crystal; theory; remark; work of separation (WoS) [J/m²]
cubic BAs(110) grown on monoclinic Lu2WO6(101), fit 3; ML-r²SCAN+rVV10; this method failed a lab check; 1.39
P6222 CrSi2(10-10) on Cmcm Ta3N5(001); ML-r²SCAN+rVV10; this method failed a lab check; 2.94
cubic ScSe(100) grown on orthorhombic KAuO2(011), fit 2; ML-r²SCAN+rVV10; this method failed a lab check; 2.42
cubic TiPtSn(110) grown on rhombohedral BaGeF6(01-12); ML-r²SCAN+rVV10; this method failed a lab check; 0.73
P21/c SrNb2O6(010) on Fd-3m Ge(100); ML-r²SCAN+rVV10; this method failed a lab check; 0.87
hexagonal AcBr3(11-20) grown on monoclinic Pb2O3(100); ML-r²SCAN+rVV10; this method failed a lab check; 0.39
hexagonal LaCu2(0001) grown on InSe(0001) [P-6m2]; ML-r²SCAN+rVV10; this method failed a lab check; 1.67
cubic RbF(100) grown on tetragonal CuGaS2(101); ML-r²SCAN+rVV10; this method failed a lab check; 0.32
hexagonal LaCu2(0001) grown on GaSe(0001) [P6_3/mmc]; ML-r²SCAN+rVV10; this method failed a lab check; 1.14
hexagonal Mg(0001) grown on orthorhombic Ni2Si(101); ML-r²SCAN+rVV10; this method failed a lab check; 2.56
triclinic Fe3Al2Si3(001) grown on cubic CaF2(111), fit 2; ML-r²SCAN+rVV10; this method failed a lab check; 0.70
Pmn21 Cu2CdSiS4(010) on Pa-3 RuTe2(110); ML-r²SCAN+rVV10; this method failed a lab check; 0.55